| formula | space group | case | theory | remark | result |
|---|---|---|---|---|---|
| GeF$_{4}$ | I4/mmm | - | ML-r2SCAN and r2SCAN+rVV10 | - | electronic part of the relative permittivity (ε$_{el}$) 2.28 |
| LuB$_{2}$/InGaAs$_{2}$(001) metal-semiconductor junction | - | - | ML-r2SCAN | - | interfacial energy σ 0.68 J m⁻² |
| ScAl$_{3}$(110)/NaBr(100) | - | - | ML-r2SCAN+rVV10 | this method failed a lab check | W$_{sep}$ 0.48 J m⁻² |
| glassy GeSbPS (atomic ratio Ge:Sb:P:S = 23:42:10:25) | - | - | ML-r2SCAN+rVV10 | a learned potential made the glass | formation energy 0.01 eV atom⁻¹ |
| Ni3Zr4 | I41/a | - | ML-r2SCAN | - | predicted energy band gap 0.00 eV |
| CsSbF$_{6}$ | R-3 | - | ML-r2SCAN | without LO-TO splitting | highest optical phonon frequency at Γ 635 1/cm |
| Hf$_{2}$Ti$_{6}$GaGe$_{3}$Pd$_{8}$ | I4mm | - | ML-r2SCAN | - | bulk modulus B 159 GPa |
| Al$_{0.125}$Ga$_{0.875}$As$_{0.125}$Sb$_{0.875}$/In$_{0.3125}$Al$_{0.6875}$As$_{0.5625}$Sb$_{0.4375}$ heterojunction, (001) orientation, at the in-plane lattice constant of AlSb | - | - | ML-HSE06 + spin-orbit coupling | this method failed a lab check | conduction band step from Al$_{0.125}$Ga$_{0.875}$As$_{0.125}$Sb$_{0.875}$ to In$_{0.3125}$Al$_{0.6875}$As$_{0.5625}$Sb$_{0.4375}$ 0.23 eV |
| Y$_{4}$AlSe$_{8}$ | F-43m | - | ML-r2SCAN | - | ΔH$_{f}$ -1.73 eV atom⁻¹ |
| Ti$_{2}$GaC(10-10) contact to Ba$_{3}$In$_{2}$O$_{6}$(001) | - | - | ML-r2SCAN+rVV10 with HSE06 band edges | this method failed a lab check | n-type barrier height -0.42 eV |
| amorphous Ba63Si37 oxide | - | - | ML-r2SCAN | a learned potential made the glass | low-frequency dielectric constant 12.8 |
| InGa3N4 | P3m1 | interstitial I, in the growth that favours it most | ML-r2SCAN with HSE06 band edges | further charges may be stable | formation energy (E$_{F}$ = E$_{g}$/2) 6.92 eV |
| TmTl(110) contact to AgAlO$_{2}$(11-20) | - | - | ML-r2SCAN+rVV10 with HSE06 band edges | this method failed a lab check; 4f levels left out | n-type barrier height 0.51 eV |
| Cd3Te2O | Cc | Cl on Te's site | ML-HSE06 | further charges may be stable | (+/0) defect level above the top of the valence band 0.92 eV |
| GaBeAgO$_{3}$ | R3m | Br substituting for O (BrO) | ML-r2SCAN with HSE06 band edges | further charges may be stable | (+/0) defect level above the top of the valence band 2.75 eV |
| PbSn$_{0.75}$Ti$_{0.25}$O$_{3}$/NaTa$_{0.75}$Nb$_{0.25}$O$_{3}$ heterojunction, (001) orientation, at the in-plane lattice constant of YInO$_{3}$ | - | - | an ML model of a dielectric-dependent hybrid + spin-orbit coupling | this method failed a lab check | conduction band step from PbSn$_{0.75}$Ti$_{0.25}$O$_{3}$ to NaTa$_{0.75}$Nb$_{0.25}$O$_{3}$ -0.28 eV |
| Nb(100)/Bi$_{2}$Te$_{3}$(0001) | - | - | ML-r2SCAN+rVV10 | this method failed a lab check | W$_{sep}$ 2.43 J m⁻² |
| LiSnKSe$_{3}$ | P2$_{1}$/m | - | ML-r2SCAN | - | m$_{h}$* 1.21 m_0 |
| Cu2Ga2SeS3 | C2 | Cr on Ga's site, in the growth that favours it most | ML-r2SCAN with HSE06 band edges | further charges may be stable | formation energy (E$_{F}$ = E$_{g}$/2) 0.92 eV |
| glassy Si–Ti–Sc–O (13.6 at.% Si, 11.5 at.% Ti, 9.8 at.% Sc and 65 at.% O) | - | - | ML-r2SCAN | a learned potential made the glass | formation energy -3.13 eV atom⁻¹ |
| glassy Zr–Nb–O (23.6 at.% Zr, 8.3 at.% Nb and 68.1 at.% O) | - | - | ML-r2SCAN+rVV10 | a learned potential made the glass | Young's modulus (Y) 124 GPa |
| CdAsP | Pnma | C substituting for As (CAs) | ML-DD-RSH-CAM | further charges may be stable | (0/-) defect level above the top of the valence band 0.03 eV |
| I4/mmm KAgO(101) on P4/nmm LiOH(001) | - | - | ML-r2SCAN+rVV10 with HSE06 band edges | - | valence band step from LiOH to KAgO 2.41 eV |
| K$_{2}$Se(111)/OsSb$_{2}$(110) heterojunction | - | - | ML-r2SCAN+rVV10 with HSE06 band edges | - | valence band step from OsSb$_{2}$ to K$_{2}$Se -0.22 eV |